A fitted model's guesses for known or invented materials

Within ML-r2SCAN+rVV10, hexagonal V2AlC (0001) on top of cubic SrTiO3 (110), lattice match 2 (remark: this method failed a lab check) is found to have a W_sep of 2.6 J/m2. cubic LaRh2 (110) on top of monoclinic Pt6Si5 (001) was studied in ML-r2SCAN+rVV10 (remark: this method failed a lab check), where its W_sep equals 3.9 J/m2. Within ML-r2SCAN+rVV10, η′-Cu6Sn5 (100) on top of tetragonal FePt (001) (remark: this method failed a lab check) is found to have a W_sep of 3.2 J/m2. fcc Al (110) on top of tetragonal SrNb4O6 (001) was studied in ML-r2SCAN+rVV10 (remark: this method failed a lab check), where its W_sep equals 1.3 J/m2. cubic FeRh (100) on top of cubic CaS (100) was studied in ML-r2SCAN+rVV10 (remark: this method failed a lab check), where its W_sep equals 1.5 J/m2. hexagonal Zr3Al3C5 (0001) on top of bcc W (110), lattice match 2 was studied in ML-r2SCAN+rVV10 (remark: this method failed a lab check), where its W_sep equals 3.6 J/m2. fcc Al (111) on top of tetragonal SrTiN2 (001) was studied in ML-r2SCAN+rVV10 (remark: this method failed a lab check), where its W_sep equals 1.0 J/m2. Fdd2 Sr3As4(110) on Fm-3m CaF2(111) was studied in ML-r2SCAN+rVV10 (remark: this method failed a lab check), where its W_sep equals 0.5 J/m2. cubic YMg (100) on top of rhombohedral PdCoO2 (0001) was studied in ML-r2SCAN+rVV10 (remark: this method failed a lab check), where its W_sep equals 5.8 J/m2. Within ML-r2SCAN+rVV10, body-centered tetragonal In (110) on top of rhombohedral Al2O3 (01-12) (remark: this method failed a lab check) is found to have a W_sep of 0.6 J/m2. Within ML-r2SCAN+rVV10, SiO2 (001) (I-42d) on top of cubic BaSnO3 (110) (remark: this method failed a lab check) is found to have a W_sep of 2.7 J/m2. Within ML-r2SCAN+rVV10, Fddd BaAu2P4(001) on P-3m1 HfTe2(0001) (remark: this method failed a lab check) is found to have a W_sep of 0.3 J/m2. rhombohedral Ba3As2O8 (0001) on top of cubic CoSi2 (111) was studied in ML-r2SCAN+rVV10 (remark: this method failed a lab check), where its W_sep equals 0.4 J/m2. Within ML-r2SCAN+rVV10, Im-3m Mo(110) on C2/m CoGe(110), fit 2 (remark: this method failed a lab check) is found to have a W_sep of 4.4 J/m2. Fm-3m SrF2(110) on P63/mmc InSe(0001) was studied in ML-r2SCAN+rVV10 (remark: this method failed a lab check), where its W_sep equals 0.2 J/m2. Within ML-r2SCAN+rVV10, β-YSF (0001) on top of hexagonal SrCuAs (11-20) (remark: this method failed a lab check) is found to have a W_sep of 1.0 J/m2. Within ML-r2SCAN+rVV10, hexagonal CdSe (10-10) on top of tetragonal Pb2ZrTiO6 (110) [perovskite (100)] (remark: this method failed a lab check) is found to have a W_sep of 0.7 J/m2. Within ML-r2SCAN+rVV10, P63/mmc LiO(10-10) on R-3m NaInSe2(01-12) (remark: this method failed a lab check) is found to have a W_sep of 0.2 J/m2. Within ML-r2SCAN+rVV10, C2/m TiO(001) on Cmc21 Si2N2O(100) (remark: this method failed a lab check) is found to have a W_sep of 3.2 J/m2. Within ML-r2SCAN+rVV10, P63/mmc Sr(10-11) on Cmcm CaAg(001) (remark: this method failed a lab check) is found to have a W_sep of 1.1 J/m2. hexagonal AuSn (10-11) on top of cubic Ge (100) was studied in ML-r2SCAN+rVV10 (remark: this method failed a lab check), where its W_sep equals 1.7 J/m2. monoclinic Nb2O5 (100) on top of tetragonal CuGaSe2 (101) was studied in ML-r2SCAN+rVV10 (remark: this method failed a lab check), where its W_sep equals 0.5 J/m2. trigonal PtSe2 (0001) on top of tetragonal CuAl2 (110) was studied in ML-r2SCAN+rVV10 (remark: this method failed a lab check), where its W_sep equals 0.9 J/m2. Within ML-r2SCAN+rVV10, cubic ZrO2 (111) on top of cubic BeSe (110) (remark: this method failed a lab check) is found to have a W_sep of 1.2 J/m2. Within ML-r2SCAN+rVV10, cubic TiN (100) on top of monoclinic TaSb2 (20-1) (remark: this method failed a lab check) is found to have a W_sep of 1.1 J/m2. Within ML-r2SCAN+rVV10, P63mc BeO(10-10) on F-43m AlAs(111)A (remark: this method failed a lab check) is found to have a W_sep of 0.9 J/m2. Pnma LaScO3(100) on P-3m1 Ag2BaS2(0001) was studied in ML-r2SCAN+rVV10 (remark: this method failed a lab check), where its W_sep equals 0.8 J/m2. cubic BaS (100) on top of tetragonal CdZnTe2 (100) [zincblende (110)], lattice match 3 was studied in ML-r2SCAN+rVV10 (remark: this method failed a lab check), where its W_sep equals 0.4 J/m2. TiSi2 (021) (Cmcm) on top of tetragonal Bi2O2Se (103) was studied in ML-r2SCAN+rVV10 (remark: this method failed a lab check), where its W_sep equals 1.4 J/m2. tetragonal ZrO2 (100) on top of tetragonal TaO2 (100) was studied in ML-r2SCAN+rVV10 (remark: this method failed a lab check), where its W_sep equals 1.7 J/m2. Within ML-r2SCAN+rVV10, orthorhombic SrNbO3 (010) on top of perovskite LaLuO3 (111) (remark: this method failed a lab check) is found to have a W_sep of 2.2 J/m2. rhombohedral InBO3 (10-11) on top of trigonal SnS2 (0001) was studied in ML-r2SCAN+rVV10 (remark: this method failed a lab check), where its W_sep equals 0.3 J/m2.